{"compound": "MgRuO4", "space_group": "I41md, tetragonal", "system": "(100) surface plane", "method": "ML-r²SCAN", "surface energy σ [J m-2]": 0.74}
{"compound": "Re4Ge7", "space_group": "P-4c2, tetragonal", "method": "ML-r²SCAN+rVV10", "bulk modulus K [GPa]": 198}
{"compound": "Gd3Mg4Si4", "space_group": "Immm", "system": "(123) surface", "method": "ML-r²SCAN", "E_vac − EF [eV]": 3.75}
{"compound": "La3CoInS7", "space_group": "C2, monoclinic", "method": "ML-r²SCAN", "bulk modulus K [GPa]": 57}
{"compound": "stack of two PdC4Cl2As8O4 monolayers", "method": "ML-r²SCAN+rVV10", "remark": "this method failed a lab check", "work of adhesion [J m-2]": 0.259}
{"compound": "ScVO3", "space_group": "C2/m, monoclinic", "method": "ML-r²SCAN", "ΔHf [eV per atom]": -3.19}
{"compound": "cubic SnTe (100)/hexagonal BeO (10-10)", "method": "ML-r²SCAN+rVV10", "remark": "this method failed a lab check", "interfacial work of separation [J m-2]": 0.43}
{"compound": "RbKTa2O6", "space_group": "R3m", "system": "Rb migration by the vacancy mechanism, charge: 2, path: the easiest", "method": "ML-r²SCAN on a learned potential's paths", "activation barrier for hopping [eV]": 3.21}